Machine-learning estimates, not calculations

Formula & Space group & Case & Theory & Result \\
\hline
monoclinic HfO2 & P21/c & W on Hf's site next to interstitial C & ML-predicted HSE06 & binding energy (positive if they attract) (W_Hf(-1) + C_i(-2) → W_Hf–C_i(-3)) 0.69 eV \\
4H-SiC & - & Mg_Si-Sb_C complex & ML-predicted HSE06 & pair binding energy (Mg_Si(+1) + Sb_C(+1) → Mg_Si–Sb_C(+2)) 1.75 eV \\
α-Al2O3 & - & nearest-neighbour configuration of one N atom in an interstitial position and the Be_i defect & estimated HSE06 & binding energy (Fermi level at the valence band's top) -1.37 eV \\